Surrogate-model predictions

ML-predicted r2SCAN+rVV10 gives Pm-3m ErMg(100) on I4/mmm Ba2ZnN2(001) (remark: this method failed a lab check: work of separation) an ideal work of separation of 1.7 J m⁻².